Estimates for ideal, clean interfaces

{"formula": "Pnma Co2Si(101) on Pbcn Mo2C(010)", "xc": "estimated r²SCAN+rVV10", "ideal work of separation [J/m2]": 4.97}